Surrogate-model predictions:

crystal & symmetry & system & method & E_vac − E_VBM [eV] \\
\hline
Tl2Se2S(11-1) slab & P21/c, no. 14 & from the bulk band edges & ML-r²SCAN+rVV10 & 4.6 \\
AsOF3(001) slab & P-1, no. 2 & from the bulk band edges & ML-r²SCAN+rVV10 & 9.9 \\
Fe2Ge2O7(110) slab & C2/m, no. 12 & from the bulk band edges & ML-hybrid DFT (HSE06) & 8.6 \\
C6H4N2O2S(100) slab & P21/c, no. 14 & from the bulk band edges & ML-hybrid DFT (HSE06) & 6.0 \\
CuWS3F2(100) slab & P21/m, no. 11 & from the bulk band edges & ML-hybrid DFT (HSE06) & 6.9 \\
BaIn2O4(100) slab & Pnma, no. 62 & from the bulk band edges & ML-hybrid DFT (HSE06) & 4.7 \\
BaGaO(BO3) & Pccn, no. 56 & (010) slab, from the bulk band edges & ML-DFT (r2SCAN) & 6.0 \\
LuMnPO & Pmc21 & (102) surface, from the bulk band edges & ML-DFT (r2SCAN) & 4.1 \\
Sr3ScP3(100) slab & P21/c, no. 14 & from the bulk band edges & ML-hybrid DFT (HSE06) & 4.0 \\
Sr2ZnMoO6(111) slab & Fm-3m, no. 225 & from the bulk band edges & ML-r²SCAN+U & 5.0 \\
MgGaON(100) slab & Pca21, no. 29 & from the bulk band edges & ML-DFT (r2SCAN) & 5.6 \\
Mg4InPSe4 & Pmn21 & (010) surface, from the bulk band edges & ML-r²SCAN+rVV10 & 5.9 \\